Approximate values from a learned model for possibly hypothetical materials:

When Cs4 K3 Pa1 S8 Sr2 in Cc is calculated with ML-r2SCAN+rVV10, the estimated SOC-corrected minimum direct gap is 2.2 eV.
When C12H20N2O2 in C2/c is calculated with ML-HSE06, the estimated SOC-corrected minimum direct gap is 5.0 eV.
When Bi1 N1 O4 in P2₁/c is calculated with ML-r2SCAN, the estimated SOC-corrected minimum direct gap is 3.3 eV.
We ran ML-r2SCAN on Sr4TaAs3O12 in I4/mmm and found that its estimated SOC-corrected minimum direct gap is 2.0 eV.
We ran ML-HSE06 on RbNaSiS3 in P-1 and found that its estimated SOC-corrected minimum direct gap is 4.2 eV.
We ran ML-r2SCAN on Bi2 I1 O4 Pr1 in P4/mmm (remark: 4f levels left out) and found that its estimated SOC-corrected minimum direct gap is 1.5 eV.
We ran ML-HSE06 on F12 Ga3 K2 Li1 in R-3m and found that its estimated SOC-corrected minimum direct gap is 7.9 eV.
We ran ML-GW (G₀W₀@r2SCAN) on Ag1 Al1 Cd2 S4 in I-42m and found that its estimated SOC-corrected minimum direct gap is 2.8 eV.
We ran ML-HSE06 on ordered Sn₀.₅Ge₀.₅F₃ in C2/c and found that its estimated SOC-corrected minimum direct gap is 5.7 eV.
We ran ML-r2SCAN on F8 Li2 Mg1 Pb1 in Cmmm and found that its estimated SOC-corrected minimum direct gap is 3.7 eV.
We ran ML-HSE06 on Br2 Cl3 Cs4 F3 Na4 in R-3m and found that its estimated SOC-corrected minimum direct gap is 5.7 eV.
We ran ML-GW (G₀W₀@r2SCAN) on Ag3 F7 Ge1 in Cm and found that its estimated SOC-corrected minimum direct gap is 3.9 eV.